Crystal  Method  φBn [eV]
In(101)/LaOCl(001) (matlockite type) stack  ML-r²SCAN+rVV10 with HSE06 band edges  1.45
NiAl(110)/ZnTiO₃(0001) (ilmenite type) stack  ML-r²SCAN+rVV10 with HSE06 band edges  1.32
Au(001)/ZnF₂(110) (rutile type) stack  ML-r²SCAN+rVV10 with HSE06 band edges  1.44
Ru(0001)/KBr(110) (rock salt type) stack  ML-r²SCAN+rVV10 with HSE06 band edges  2.08